compound; method; remark; n-type SBH [eV]
P4/mmm PdHg(101) on Fm-3m MnSe(100); ML-r2SCAN+rVV10 with HSE06 band edges; this method failed a lab check; 1.40
RuO2 (101) [P42/mnm] deposited on BAs (100) [F-43m]; ML-r2SCAN+rVV10 with HSE06 band edges; this method failed a lab check; 1.61
Pt (100) [Fm-3m] deposited on Th2N2Te (103) [I4/mmm]; ML-r2SCAN+rVV10 with HSE06 band edges; this method failed a lab check; 1.51
TmTl (100) [Pm-3m] deposited on TiO2 (101) [P42/mnm]; ML-r2SCAN+rVV10 with HSE06 band edges; "this method failed a lab check; 4f levels left out"; 0.42
ScAl3 (110) [Pm-3m] deposited on ZrGeTe4 (010) [Cmc21]; ML-r2SCAN+rVV10 with HSE06 band edges; this method failed a lab check; 0.31
YCo5 (10-10) [P6/mmm] deposited on SiSe2 (010) [Ibam]; ML-r2SCAN+rVV10 with HSE06 band edges; this method failed a lab check; 1.12
V (100) [Im-3m] deposited on Cu2HgSiTe4 (001) [I-42m]; ML-r2SCAN+rVV10 with HSE06 band edges; this method failed a lab check; 0.46
LuIr2 (100) [Fd-3m] deposited on BaSiO3 (10-1) [C2/c]; ML-r2SCAN+rVV10 with HSE06 band edges; this method failed a lab check; 1.70
Co2FeAl (100) [Fm-3m] deposited on ZrSiO4 (100) [I41/amd]; ML-r2SCAN+rVV10 with HSE06 band edges; this method failed a lab check; 1.79
Pd7Se4 (010) [P21212] deposited on Gd3GaO6 (110) [Cmc21]; ML-r2SCAN+rVV10 with HSE06 band edges; "this method failed a lab check; 4f levels left out"; 2.79
P63/mmc Mg(0001) on P63/mmc InGaO3(0001); ML-r2SCAN+rVV10 with HSE06 band edges; this method failed a lab check; -0.53
Mo2C (111) [Pbcn] deposited on MgTiO3 (01-12) [R-3], coincidence cell 3; ML-r2SCAN+rVV10 with HSE06 band edges; this method failed a lab check; 1.15